Estimates, from a fitted model

# ML-estimated band gap [electronvolts]; ML-estimated highest phonon frequency ω_max [wavenumbers]; ML-estimated Young's modulus [gigapascals]; ML-estimated shear modulus [GPa]
strontium lithium nitride (SrLiN) is 1.41, 611, 76, 30.9
GeNiO3 is 3.77, 744, 249, 95
AgSc(MnO3)2 is 1.47, 703, 172, 67
zinc manganese gallium selenide (Zn0.08Mn0.92Ga2Se4) is 2.54, 256, 55, 21.5
Si0.05Ge0.95 is 0.77, 384, 117, 50
zinc iron sulfide (Zn0.7Fe0.3S) [P63mc] is 2.37, 353, 79, 28.8
Cr2S2N2O17 is 2.77, 1912, 24.1, 9.5
Be5SeTe4 is 2.84, 544, 105, 44.0
lead ytterbium selenide (PbYb2Se4) is 1.05, 174, 66, 25.3
Al2Na2SiSe6 is 3.30, 493, 30.8, 11.9
Rb3Cd2Br7 is 3.98, 184, 21.1, 8.2
zinc mercury telluride (Zn2HgTe3) is 1.04, 189, 53, 19.8
AsCu2BiO6 [P-1] is 2.33, 880, 88, 33.5
Ba2In0.99Ga0.01SbSe5 is 1.93, 232, 50, 19.7
rubidium terbium selenide (RbTbSe4) is 1.69, 249, 45.8, 18.3
niobium lead oxide (Nb2Pb3O8) is 3.73, 850, 65, 25.6
gadolinium vanadium molybdenum oxide (Gd1.96V0.04Mo2O7) is 0.75, 717, 190, 75
AuEu4KBr4O18 is 2.49, 822, 57, 22.2
Ni3CuBr3P3O10 is 2.59, 1137, 69, 27.1
Fe2Si0.99Ge0.01Se4 is 0.71, 475, 58, 22.0
LaSe0.95Te0.05Cl is 2.51, 246, 72, 28.5
MnMoO6Rb2 is 2.17, 898, 57, 22.1
Ba2AsBiSe5 [P21] is 1.20, 241, 46.4, 18.7
HoPd0.092SbNi0.828 is 0.15, 196, 139, 57